Li3Sm4AgGe4 (space group Cm)
functional: ML-r²SCAN
K0: 65 GPa

Cd0.6875Mg0.3125Se/Hg0.0625Cd0.9375Se heterojunction on a (001) Zn0.125Cd0.875Se substrate
functional: ML-HSE06 + SOC
remark: this method failed a lab check
conduction-band offset (Hg0.0625Cd0.9375Se minus Cd0.6875Mg0.3125Se): -0.4 eV

amorphous La45Hf44Nb11 oxynitride with 30% N
functional: ML-r²SCAN
remark: a learned potential made the glass
low-frequency dielectric constant: 24

AuGeSe3 (space group P4/nmm)
functional: ML-r2SCAN+rVV10
bare plasma frequency ωpl: 3.2 eV

Ba2AuIn (space group P4/mmm)
functional: ML-r²SCAN
estimated E_gap: 0.0 eV

EuIrAl4Ga2 (space group P4/mmm)
functional: ML-r²SCAN
bare plasma frequency ωpl: 3.8 eV

Se (10-10) covered by WN (0001)
functional: ML-r2SCAN+rVV10
remark: this method failed a lab check
interfacial work of separation: 4.1 J/m²

a-Si22.1Al10.8K4.5O62.6
functional: ML-r²SCAN
remark: a learned potential made the glass
low-frequency dielectric constant: 5.2

SrCdZn2O4 (space group I-42m), (001) surface plane, from the bulk band edges
functional: ML-r²SCAN
ionization energy: 5.0 eV

La0.5Y0.5Sc0.25In0.75O3/KNbO3 heterojunction on a (001) LSAT substrate
functional: an ML model of a dielectric-dependent hybrid + SOC
remark: this method failed a lab check
conduction-band offset (KNbO3 minus La0.5Y0.5Sc0.25In0.75O3): -2.8 eV

YScO2Se (space group P2_1/m), H_{Se} center, at the chemical potential limit most favorable to the defect
functional: ML-r2SCAN with HSE06 band edges
remark: further charges may be stable
defect formation energy at mid-gap: 1.8 eV

body-centered cubic Nb, neutral Va_{Nb} center, niobium chemical potential at its upper limit
functional: ML-r²SCAN
defect formation enthalpy ΔHf: 2.8 eV